Read every value below as a machine-learned estimate of what the stated method would give, not as a calculation or measurement. Some random noise has been added.

The ML-DFT-HSE06 number for the neutral-interstitial binding energy of Cr at an interstitial site bound to the vacancy-centred PV cluster in diamond-cubic germanium is 3.6 eV.
The value we adopt for the ML-DFT-HSE06 E_bind (positive = bound) for neutral defects of a C dopant on an As site paired with an interstitial Cl atom in AlAs is about 0.8 eV.
Going by ML-DFT-HSE06, the binding energy of the complex for neutral pair from neutral constituents (> 0 is attractive) for the H<sub>Ge</sub>-N<sub>Ge</sub> complex in α-Ge should be 1.7 eV.
Applied to the Mg (hcp)/Si(001) interface with one Mg atom in place of a host Si atom (remark: an idealized interface), ML-DFT-r2SCAN gives the bulk-to-interface transfer energy (dopant energy at the best interface site minus that in the semiconductor) as -2.69 eV.
Within the ML-DFT-HSE06 approximation, the E_bind (energy released on pairing) for neutral defects for Be on Si's site next to interstitial O in diamond cubic Si (Fd-3m) takes the value about 1.26 eV.
Next is MoO$_{2}$($\bar{1}$01) coated with Pd(001), with Cr at a coverage of 0.90 ML at the boundary (remark: not checked against measurements), where ML-DFT-r2SCAN puts the relaxed work of separation (cost per unit area of detaching the film, with the impurity on the more favourable face) at about 2.15 J/m².
For interstitial F next to interstitial Li in diamond-cubic Ge (Fd-3m), the binding energy (positive if they attract) (between neutral defects) at the ML-DFT-HSE06 level of theory is about 1.3 eV.
